Si0.625Ge0.25Sn0.125/Ge on GaAs(001) by ML-HSE06+SOC (remark: this method failed a lab check) => conduction band offset (second layer relative to the first layer) 0.23 eV
GaAs/In0.5625Ga0.4375P on AlAs0.875P0.125(001) by ML-HSE06+SOC (remark: this method failed a lab check) => conduction band offset (second layer relative to the first layer) 0.10 eV
Ge<sub>0.03125</sub>Si<sub>0.96875</sub>/Ge<sub>0.8125</sub>Si<sub>0.1875</sub> on Si<sub>0.25</sub>Ge<sub>0.75</sub>(001) by ML-HSE06+SOC (remark: this method failed a lab check) => conduction band offset (second layer relative to the first layer) 0.72 eV
CdSe/MgTe<sub>0.75</sub>Se<sub>0.25</sub> on Zn<sub>0.375</sub>Cd<sub>0.625</sub>Te(001) by ML-HSE06+SOC (remark: this method failed a lab check) => conduction band offset (second layer relative to the first layer) 1.50 eV
In<sub>0.625</sub>Ga<sub>0.375</sub>As<sub>0.9375</sub>P<sub>0.0625</sub>/Al<sub>0.5625</sub>In<sub>0.4375</sub>As on GaAs(001) by ML-HSE06+SOC (remark: this method failed a lab check) => conduction band offset (second layer relative to the first layer) 0.65 eV
GaSb<sub>0.3125</sub>As<sub>0.6875</sub>/Zn<sub>0.625</sub>Hg<sub>0.375</sub>S on In<sub>0.25</sub>Al<sub>0.75</sub>As(001) by ML-HSE06+SOC (remark: this method failed a lab check) => conduction band offset (second layer relative to the first layer) -0.44 eV
Ga<sub>0.4375</sub>In<sub>0.5625</sub>As/MgTe<sub>0.0625</sub>Se<sub>0.9375</sub> on InP(001) by ML-HSE06+SOC (remark: this method failed a lab check) => conduction band offset (second layer relative to the first layer) 1.06 eV
AlAs/Al0.125Ga0.875As0.1875Sb0.8125 on GaAs(001) by ML-HSE06+SOC (remark: this method failed a lab check) => conduction band offset (second layer relative to the first layer) 0.14 eV
ZnTe<sub>0.875</sub>S<sub>0.125</sub>/Zn<sub>0.4375</sub>Cd<sub>0.3125</sub>Mg<sub>0.25</sub>S<sub>0.1875</sub>Se<sub>0.8125</sub> on GaAs(001) by ML-HSE06+SOC (remark: this method failed a lab check) => conduction band offset (second layer relative to the first layer) -0.76 eV
In0.4375Ga0.5625Sb/In0.375Al0.375Ga0.25As on InP(001) by ML-HSE06+SOC (remark: this method failed a lab check) => conduction band offset (second layer relative to the first layer) -0.24 eV
InP<sub>0.375</sub>As<sub>0.625</sub>/In<sub>0.3125</sub>Al<sub>0.6875</sub>As<sub>0.5</sub>Sb<sub>0.5</sub> on InP(001) by ML-HSE06+SOC (remark: this method failed a lab check) => conduction band offset (second layer relative to the first layer) 1.00 eV
AlP<sub>0.6875</sub>As<sub>0.3125</sub>/In<sub>0.1875</sub>Al<sub>0.75</sub>Ga<sub>0.0625</sub>As on Al<sub>0.4375</sub>Ga<sub>0.5625</sub>As(001) by ML-HSE06+SOC (remark: this method failed a lab check) => conduction band offset (second layer relative to the first layer) 0.43 eV